Learned estimates of DFT results for known or invented materials (not first-principles results)

According to ML-r2SCAN+rVV10, Ga2V3S6 in P-3m1 (remark: without LO-TO splitting) has a top optical phonon of 410 cm-1.
According to ML-r2SCAN+U, SrNbVNi2O8 in C2/m, no. 12 (remark: without LO-TO splitting) has a top optical phonon of 923 cm-1.
According to ML-r2SCAN, ScMg3Ag in Pnma (remark: without LO-TO splitting) has a top optical phonon of 284 cm-1.
At the ML-r2SCAN+U level, Mg8Mn3O11 in R-3m, no. 166 (remark: without LO-TO splitting) shows a top optical phonon of 633 cm-1.
According to ML-r2SCAN+rVV10, Ca3Mg4Zn2Se6S3 in Immm, no. 71 (remark: without LO-TO splitting) has a top optical phonon of 349 cm-1.
According to ML-r2SCAN, SrZnP3O2N5 in P21/c, no. 14 (remark: without LO-TO splitting) has a top optical phonon of 1227 cm-1.
According to ML-r2SCAN+rVV10, RbKCd2P2 in P-3m1, no. 164 (remark: without LO-TO splitting) has a top optical phonon of 269 cm-1.
According to ML-r2SCAN, BaTiAlN3 in P-1, no. 2 (remark: without LO-TO splitting) has a top optical phonon of 851 cm-1.
According to ML-r2SCAN+U, MgV2O2(BO3) in Pbam, no. 55 (remark: without LO-TO splitting) has a top optical phonon of 1261 cm-1.
According to ML-r2SCAN, CdCu2Re2NiO11 in I-42m, no. 121 (remark: without LO-TO splitting) has a top optical phonon of 945 cm-1.
At the ML-r2SCAN level, LaRh2As2 in I4/mmm, no. 139 (remark: without LO-TO splitting) shows a top optical phonon of 243 cm-1.
At the ML-PBE0 level, In2Hf2O7 in C2/m, no. 12 (remark: without LO-TO splitting) shows a top optical phonon of 890 cm-1.
According to ML-r2SCAN+rVV10, Sr2Fe3Ni18Pt5 in Pmma, no. 51 (remark: without LO-TO splitting) has a top optical phonon of 329 cm-1.
At the ML-r2SCAN level, ErAuZn in F-43m, no. 216 (remark: without LO-TO splitting) shows a top optical phonon of 136 cm-1.
At the ML-r2SCAN level, La3CrAs2S9 in Pnnm (remark: without LO-TO splitting) shows a top optical phonon of 408 cm-1.
At the ML-r2SCAN level, K3As(O2)4 in I-42m, no. 121 (remark: without LO-TO splitting) shows a top optical phonon of 952 cm-1.